Machine-learning estimates, not calculations

zinc-blende GaSb, Sn in interstitial configuration carrying total charge +2 | ML-estimated r2SCAN | migration energy: 1.27 eV
SiC in F-43m, vacancy-mediated Sr_C (V_C partner) carrying total charge +2, 3C | surrogate r2SCAN | rate-limiting migration barrier: 5.46 eV
Hf0.5Zr0.5O2 in hafnia's polar orthorhombic form, with Hf and Zr in alternate (001) planes, interstitially diffusing Al in the +1 charge state | surrogate r2SCAN | migration barrier: 1.97 eV
ZnTe in F-43m, Hf in interstitial configuration in the +4 charge state, zinc-blende | ML-predicted HSE06 | migration energy: 1.65 eV
InP in F-43m, niobium migration by the interstitial mechanism, zinc-blende, charge 0 | ML-r2SCAN | hopping barrier for long-range diffusion: 1.19 eV
TiO2, interstitial P atoms, q = +3, rutile | estimated HSE06 | energy barrier for diffusion (excluding formation): 1.14 eV
SiO2, I_O bound to a nearest-neighbour O vacancy in charge state -1, α-quartz | estimated r2SCAN | kinetic barrier to long-range diffusion: 4.86 eV
La2O3 in P-3m1, Cl migration by the vacancy mechanism, hexagonal, on O's site, paired with a vacancy of O, charge +1 | ML-estimated r2SCAN | migration barrier: 1.78 eV
Au, substitutional H on the Au sublattice diffusing with a Au vacancy, fcc | ML-estimated r2SCAN | migration barrier: 0.32 eV
NiSi2 in Fm-3m, Sr_Si + V_Si complex, fluorite-type | estimated r2SCAN | migration barrier: 2.08 eV
ZnS in F-43m, Sn interstitial carrying total charge +1, zinc-blende | ML-estimated HSE06 | diffusion barrier: 0.85 eV
silicon, Sb(Si) diffusing via V(Si), q = 0 | ML-predicted HSE06 | hopping barrier for long-range diffusion: 1.29 eV
Ni in Fm-3m, substitutional H on the Ni sublattice diffusing with a Ni vacancy, fcc | ML-r2SCAN | migration barrier: 0.76 eV
GaAs in F-43m, F_As-V_As pair with charge -1, zinc-blende | ML-HSE06 | diffusion barrier: 2.35 eV
boron arsenide in No. 216, vanadium diffusing interstitially, zinc-blende, charge state +2 | ML-HSE06 hybrid DFT | migration barrier: 2.84 eV
TiC in Fm-3m, substitutional Sn on the C sublattice diffusing with a C vacancy, rock-salt | ML-predicted r2SCAN | migration energy: 5.82 eV
Al2O3, Nb on interstitial sites in charge state +5, θ-phase | ML-HSE06 | migration barrier: 2.25 eV
rutile GeO2, Ga substituting O and migrating via a O vacancy, q = -1 | ML-predicted r2SCAN | migration energy: 3.42 eV
LaAlO3 in R-3c, diffusing Fe interstitials, q = +3, rhombohedral | ML-r2SCAN | migration energy: 2.04 eV
MgO, I_O bound to a nearest-neighbour O vacancy with charge -1, rock-salt | surrogate HSE06 | migration barrier: 5.08 eV
LiTaO3 in R3c, migration of interstitial Ca, rhombohedral, charge +2 | ML-HSE06 | activation energy for migration: 2.08 eV
GaN, interstitial Nb carrying total charge 0, wurtzite | ML-HSE06 | kinetic barrier to long-range diffusion: 1.58 eV
InGaAs2, Co_i in charge state 0, ordered zinc-blende | ML-HSE06 | diffusion barrier: 0.17 eV
AlAs in F-43m, interstitial La diffusion, zinc-blende, charge +3 | ML-estimated r2SCAN | diffusion barrier: 1.5 eV